Crystal & Symmetry & System & Theory & Remark & Result \\
\hline
Cd$_{2}$Ge$_{2}$As$_{3}$P & C2 & hydrogen interstitial defect & ML-r2SCAN+rVV10 with HSE06 band edges & further charges may be stable & (+1/0) defect level above the top of the valence band 0.76 eV \\
Ba2SrSeO6 & R-3 & - & ML-r2SCAN & - & α$_{V}$/3 at 300 K 10.6 ppm/K \\
PdSb2 & Pnnm & - & ML-r2SCAN & - & ω$_{p}$ 4.37 eV \\
BeGeO$_{3}$ & R$\bar{3}$c & oxygen vacancy & ML-HSE06 & further charges may be stable & acceptor ionization energy (0/-1) 4.89 eV \\
Y2Mg3Hg6Rh2 & Amm2 & - & ML-r2SCAN & - & predicted VBM–CBM gap 0.00 eV \\
gallium orthoborate & C2/c & - & ML-r2SCAN & - & α$_{V}$/3 at 300 K 5.6 ppm/K \\
Sr3CdIrO6 & R-3c & - & ML-PBEsol+U & without LO-TO splitting & highest Γ-point phonon frequency 609 cm⁻¹ \\
ZrNCl monolayer contacted by RhTe$_{2}$ & - & - & ML-r2SCAN+rVV10 with HSE06 band edges & this method failed a lab check & n-type Schottky barrier height 0.50 eV \\
ScRh on top of GaN (000$\bar{1}$) & - & - & ML-r2SCAN & - & interfacial energy 1.29 J/m2 \\
ThY$_{3}$N$_{4}$ (01$\bar{1}$5) surface & R$\bar{3}$m & - & ML-RPBE & - & DFT-RPBE adsorption energy E$_{ads}$ of N -0.48 eV \\
W & Im-3m & dilute Si solute & ML-r2SCAN & - & dissolution energy from the elemental solute 0.53 eV \\
Tl3Al7S12 & P21 & (001) surface, from the bulk band edges & ML-r2SCAN+rVV10 & - & ionisation energy 6.12 eV \\
Sc$_{2}$TeSe$_{2}$ & Immm & - & ML-HSE06+D3 & - & ΔH$_{f}$ -1.76 eV per atom \\
Al$_{0.1875}$Ga$_{0.8125}$Sb/In$_{0.0625}$Al$_{0.9375}$Sb, pseudomorphic on InAs(001) & - & - & ML-HSE06 + SOC & this method failed a lab check & electron barrier from Al$_{0.1875}$Ga$_{0.8125}$Sb into In$_{0.0625}$Al$_{0.9375}$Sb 0.24 eV \\
a-In$_{0.41}$Sn$_{0.3}$Si$_{0.29}$O$_{1.79}$ & - & - & ML-r2SCAN+rVV10 & a learned potential made the glass & elastic modulus (E) 98 GPa \\
TiN (001) bonded to Sn-ended CaSnO$_{3}$ (010) & - & - & ML-r2SCAN+rVV10 & this method failed a lab check & work of interfacial separation per unit area 2.46 J/m2 \\
Pb$_{2}$InO$_{3}$Cl & P321 & antisite oxygen on the chlorine sublattice & ML-r2SCAN with HSE06 band edges & further charges may be stable & (+1/0) defect level above the top of the valence band 0.73 eV \\
HfCr$_{2}$CaO$_{6}$ & R3 & neutral hafnium vacancy, at the Hf-rich extreme & ML-r2SCAN+U & - & defect formation enthalpy ΔH$_{f}$ 12.09 eV \\
HfS$_{3}$ (001) [P2$_{1}$/m]/SrTiO$_{3}$ (110) [Pm$\bar{3}$m] & - & - & ML-r2SCAN+rVV10 & this method failed a lab check & interface separation energy 0.34 J/m2 \\
Zn$_{3}$HgTeSe$_{3}$ & Cmcm & - & ML-HSE06+D3 & - & ΔH$_{f}$ -0.59 eV per atom \\
a-Ba$_{0.8}$Y$_{0.2}$O$_{1.1}$ deposited on 4H-SiC & - & - & ML-r2SCAN with hybrid band edges & a learned potential made the glass; this method failed a lab check & conduction band offset (CBO, Ba$_{0.8}$Y$_{0.2}$O$_{1.1}$ relative to 4H-SiC) -0.46 eV \\
K$_{2}$Se$_{2}$O$_{7}$ & C2/c & neutral oxygen vacancy, at the O-rich extreme & ML-r2SCAN & - & defect formation enthalpy ΔH$_{f}$ 0.75 eV \\
LiAl3P2Se2 & P-4m2 & F on Al's site, in the growth that favours it most & ML-r2SCAN+rVV10 with HSE06 band edges & further charges may be stable & defect formation energy at mid-gap 3.18 eV \\
a-Te$_{0.69}$Zn$_{0.22}$Ge$_{0.09}$ & - & - & ML-r2SCAN+rVV10 & a learned potential made the glass & elastic modulus (E) 24.4 GPa \\
Ni$_{2}$Mg$_{6}$Sr & P4/mmm & - & ML-vdW-DF-cx & - & predicted VBM–CBM gap 0.00 eV \\
Pd$_{2}$YGe & Pnma & diffusion of interstitial palladium, path: the easiest & ML-r2SCAN on a learned potential's paths & - & migration energy barrier 0.32 eV \\
Hf$_{3}$LiTe$_{6}$ & P$\bar{3}$m1 & - & ML-r2SCAN & - & ΔH$_{f}$ -1.00 eV per atom \\
lanthanum cobaltate & Pm$\bar{3}$m & - & ML-r2SCAN & - & bulk modulus B 215 GPa \\
Hf$_{2}$Ga$_{3}$ on top of InGaP$_{2}$ (001) & - & - & ML-r2SCAN with HSE06 band edges & this method failed a lab check & n-type Schottky barrier height 0.79 eV \\
Tl$_{2}$Si$_{2}$O$_{5}$ & R32 & - & ML-HSE06 & - & electronic contribution to the dielectric constant 3.46 \\
AgBa$_{5}$P$_{3}$ & P6$_{3}$/mcm & - & ML-r2SCAN & without LO-TO splitting & highest Γ-point phonon frequency 220 cm⁻¹ \\
Zn$_{0.75}$Mg$_{0.25}$S$_{0.4375}$Se$_{0.5625}$/Zn$_{0.6875}$Cd$_{0.3125}$S, pseudomorphic on Si$_{0.5}$Ge$_{0.5}$(001) & - & - & ML-HSE06 + SOC & this method failed a lab check & electron barrier from Zn$_{0.75}$Mg$_{0.25}$S$_{0.4375}$Se$_{0.5625}$ into Zn$_{0.6875}$Cd$_{0.3125}$S -0.30 eV \\